Machine-learning estimates for known or invented materials.

Formula, Space group, System, Method, Remark, Result
Zr6NiSb2, P-62m, -, ML-r²SCAN, -, plasma frequency 3.19 eV
ordered MgTe0.5Se0.5, Cm, Li substituting for Mg, ML-HSE06, further charges may be stable, transition level above valence band (0/-1) 0.60 eV